- orthorhombic TiCr2C [Cmcm, No. 63], (023) face: ML-r2SCAN work function 4.2 eV
- rhombohedral TaNb2FeIr4Ru2 [R3m, No. 160]: ML-r2SCAN plasma frequency 3.0 eV
- rhombohedral (CF4)(POF3) [R3m, No. 160]: ML-HSE06 estimated band gap 9.0 eV
- tetragonal Ir4Ga8B [I41/acd, No. 142], (101) face: ML-RPBE adsorption energy of N2 by RPBE 0.2 eV
- orthorhombic ZnGe [Pnma, No. 62], point defect V_Zn^{0}, Zn-rich regime: ML-r2SCAN defect formation energy 0.4 eV
- rhombohedral Ga4GeBi2S [R3m, No. 160], (11-20) face: ML-r²SCAN+rVV10 surface energy 0.5 J/m2
- monoclinic BiSb3O6 [P21, No. 4], point defect Sc_Bi: ML-r²SCAN with HSE06 band edges (remark: further charges may be stable) transition level above valence band (+1/0) 0.6 eV
- half-Heusler ThRhSb: ML-r²SCAN, quasi-harmonic to first order mean linear thermal expansion at 300 K by r2SCAN 10 10⁻⁶/K